Machine-learning estimates, not calculations

{"compound": "GdSb(100) (Fm-3m) on top of Si3N4(11-20) (P63/m)", "method": "ML-predicted r2SCAN+rVV10", "remark": "this method failed a lab check: work of separation", "work of separation [J/m²]": 2.02}
{"compound": "P-421m BaTe3(101) on R-3m Ba2PCl(0001)", "method": "ML-predicted r2SCAN+rVV10", "work of separation [J/m²]": 0.47}
{"compound": "F-43m InAs(110) on Fm-3m CaF2(110)", "method": "ML-predicted r2SCAN+rVV10", "work of separation [J/m²]": 0.32}
{"compound": "CaO2H2(0001) (P-3m1) on top of Zn2SnO4(101) (Imma) [spinel (111)]", "method": "ML-predicted r2SCAN+rVV10", "work of separation [J/m²]": 1.01}
{"compound": "P212121 BeO2H2(001) on Fm-3m PbTe(100)", "method": "ML-predicted r2SCAN+rVV10", "work of separation [J/m²]": 0.4}
{"compound": "Na(110) (Im-3m) on top of Nb(100) (Im-3m)", "method": "ML-predicted r2SCAN+rVV10", "work of separation [J/m²]": 1.14}
{"compound": "InF3(10-11) (R-3c) on top of MgBr2(0001) (P-3m1)", "method": "ML-predicted r2SCAN+rVV10", "work of separation [J/m²]": 0.2}
{"compound": "Pm-3m TbMg(111) on Pmmn Cu3Al(100)", "method": "ML-predicted r2SCAN+rVV10", "work of separation [J/m²]": 2.56}
{"compound": "OsP2(001) (Pnnm) on top of TiO2(101) (I41/amd)", "method": "ML-predicted r2SCAN+rVV10", "work of separation [J/m²]": 1.15}
{"compound": "IrSi(101) (Pnma) on top of SrCN2(11-20) (R-3m)", "method": "ML-predicted r2SCAN+rVV10", "remark": "this method failed a lab check: work of separation", "work of separation [J/m²]": 0.79}
{"compound": "NdHg(110) (Pm-3m) on top of PtSe2(0001) (P-3m1)", "method": "ML-predicted r2SCAN+rVV10", "work of separation [J/m²]": 1.52}
{"compound": "VNi3(101) (I4/mmm) on top of OsSb2(010) (Pnnm)", "method": "ML-predicted r2SCAN+rVV10", "remark": "this method failed a lab check: work of separation", "work of separation [J/m²]": 3.15}
{"compound": "Ta2C(01-11) (P-3m1) on top of Pd(100) (Fm-3m)", "method": "ML-predicted r2SCAN+rVV10", "work of separation [J/m²]": 4.37}
{"compound": "Ca4Sb2O(001) (I4/mmm) on top of GaN(100) (F-43m)", "method": "ML-predicted r2SCAN+rVV10", "work of separation [J/m²]": 2.78}
{"compound": "LaGa2(0001) (P6/mmm) on top of Si3N4(10-10) (P63/m)", "method": "ML-predicted r2SCAN+rVV10", "remark": "this method failed a lab check: work of separation", "work of separation [J/m²]": 2.96}
{"compound": "Cu3TaSe4(110) (P-43m) on top of KNdTe2(10-14) (R-3m)", "method": "ML-predicted r2SCAN+rVV10", "work of separation [J/m²]": 0.61}
{"compound": "P4/mmm TiAlN2(001) [rock salt (100)] on R-3m LiRhO2(10-14)", "method": "ML-predicted r2SCAN+rVV10", "remark": "this method failed a lab check: work of separation", "work of separation [J/m²]": 4.42}
{"compound": "TiAl3(112) (I4/mmm) on top of SiC(110) (F-43m)", "method": "ML-predicted r2SCAN+rVV10", "remark": "this method failed a lab check: work of separation", "work of separation [J/m²]": 2.99}
{"compound": "NaInSe2(11-20) (R-3m) on top of InP(110) (F-43m)", "method": "ML-predicted r2SCAN+rVV10", "work of separation [J/m²]": 1}
{"compound": "NbSi2(10-10) (P6222) on top of Sn(100) (I41/amd)", "method": "ML-predicted r2SCAN+rVV10", "work of separation [J/m²]": 2.06}
{"compound": "NiO(100) (Fm-3m) on top of Ca4Sb2O(001) (I4/mmm)", "method": "ML-predicted r2SCAN+rVV10", "work of separation [J/m²]": 0.83}
{"compound": "Lu(10-10) (P63/mmc) on top of InSe(0001) (P63/mmc)", "method": "ML-predicted r2SCAN+rVV10", "remark": "this method failed a lab check: work of separation", "work of separation [J/m²]": 2.34}
{"compound": "Nd2O2Se(0001) (P-3m1) on top of ZrO2(100) (P42/nmc)", "method": "ML-predicted r2SCAN+rVV10", "work of separation [J/m²]": 1.79}
{"compound": "Rh2P(110) (Fm-3m) on top of BaPd(010) (Cmcm)", "method": "ML-predicted r2SCAN+rVV10", "work of separation [J/m²]": 1.49}